Output of a DFT surrogate for known or invented materials (not simulated directly).

[ML-r2SCAN+rVV10 with HSE06 band edges] monolayer MoS2 on TiN(110) (remark: this method failed a lab check): n-type SBH = 0.33 eV
[ML-r2SCAN+rVV10 with HSE06 band edges] monolayer MoSe2 on Nb2CS2 (remark: this method failed a lab check): n-type SBH = 1.64 eV
[ML-r2SCAN+rVV10 with HSE06 band edges] 1L GeSe/PdTe2 interface (remark: this method failed a lab check): n-type SBH = 1.30 eV
[ML-r2SCAN+rVV10 with HSE06 band edges] monolayer SnS2 on Cu3Au(111) (remark: this method failed a lab check): n-type SBH = 0.18 eV
[ML-r2SCAN+rVV10 with HSE06 band edges] 1L BiOCl/Rh (111) interface (remark: this method failed a lab check): n-type SBH = -0.11 eV
[ML-r2SCAN+rVV10 with HSE06 band edges] 1L MoSSe (S side down)/TaC (100) interface (remark: this method failed a lab check): n-type SBH = 0.18 eV
[ML-r2SCAN+rVV10 with HSE06 band edges] 1L antimonene/Ca2N interface (remark: this method failed a lab check): n-type SBH = 0.63 eV
[ML-r2SCAN+rVV10 with HSE06 band edges] monolayer TiS3 on Cr(100) (remark: this method failed a lab check): n-type SBH = -0.02 eV
[ML-r2SCAN+rVV10 with HSE06 band edges] 1L WSSe (S side down)/Rh (110) interface (remark: this method failed a lab check): n-type SBH = 0.77 eV
[ML-r2SCAN+rVV10 with HSE06 band edges] monolayer MoSSe (S side down) on Nb2CS2 (remark: this method failed a lab check): n-type SBH = 1.20 eV
[ML-r2SCAN+rVV10 with HSE06 band edges] monolayer WSe2 on NiAl(110) (remark: this method failed a lab check): n-type SBH = 0.75 eV
[ML-r2SCAN+rVV10 with HSE06 band edges] 1L PtTe2/Co (10-10) interface (remark: this method failed a lab check): n-type SBH = 0.95 eV
[ML-r2SCAN+rVV10 with HSE06 band edges] 1L arsenene/Ru (10-11) interface (remark: this method failed a lab check): n-type SBH = 0.92 eV
[ML-r2SCAN+rVV10 with HSE06 band edges] monolayer MoTe2 on Sb(0001) (remark: this method failed a lab check): n-type SBH = 0.35 eV
[ML-r2SCAN+rVV10 with HSE06 band edges] 1L WSe2/TiSe2 interface (remark: this method failed a lab check): n-type SBH = 1.80 eV
[ML-r2SCAN+rVV10 with HSE06 band edges] monolayer GaTe on CoSi2(111) (remark: this method failed a lab check): n-type SBH = 1.27 eV
[ML-r2SCAN+rVV10 with HSE06 band edges] 1L Bi2Te3/Os (0001) interface (remark: this method failed a lab check): n-type SBH = -0.68 eV
[ML-r2SCAN+rVV10 with HSE06 band edges] 1L GaTe/1T-TaSe2 interface (remark: this method failed a lab check): n-type SBH = 1.27 eV
[ML-r2SCAN+rVV10 with HSE06 band edges] 1L GaSe/ZrTe2 interface (remark: this method failed a lab check): n-type SBH = 1.62 eV
[ML-r2SCAN+rVV10 with HSE06 band edges] monolayer BiOBr on Al(110) (remark: this method failed a lab check): n-type SBH = -0.51 eV
[ML-r2SCAN+rVV10 with HSE06 band edges] 1L WSSe (Se side down)/Zn (10-10) interface (remark: this method failed a lab check): n-type SBH = 1.03 eV
[ML-r2SCAN+rVV10 with HSE06 band edges] 1L ZrSe3/Hf (10-10) interface (remark: this method failed a lab check): n-type SBH = 0.11 eV
[ML-r2SCAN+rVV10 with HSE06 band edges] monolayer HfSe2 on Au(100) (remark: this method failed a lab check): n-type SBH = 0.27 eV
[ML-r2SCAN+rVV10 with HSE06 band edges] 1L α-In2Se3 (tetrahedral In down)/NbS2 interface (remark: this method failed a lab check): n-type SBH = 1.38 eV